Q: What does ML-r2SCAN+U give for CdAsO4·H2O (space group C2/c)?
A: The electron effective mass is 0.44 m_e.

Task: estimate the ML-r2SCAN result for Cs5Se6V2 (space group C2/m).
Answer: electron effective mass 7.6 m_e

Q: What does ML-r2SCAN+rVV10 give for AgBa2P (space group R3m)?
A: The electron effective mass is 0.45 m_e.

Task: estimate the ML-r2SCAN result for Ca3MgO2Te2 (space group R3).
Answer: electron effective mass 0.60 m_e

Task: estimate the ML-r2SCAN+rVV10 result for Br4Cs2I2Pt (space group I4/mmm).
Answer: electron effective mass 0.39 m_e

Q: What does ML-r2SCAN give for olivine GeMn2S4?
A: The electron effective mass is 0.91 m_e.

Q: What does ML-r2SCAN+rVV10 give for Gd2Hf2O5Se2 (space group I4/mmm)?
A: The electron effective mass is 1.01 m_e.

Q: What does ML-r2SCAN+rVV10 give for AuBiNi4Rb6S10 (space group Pnma)?
A: The electron effective mass is 3.5 m_e.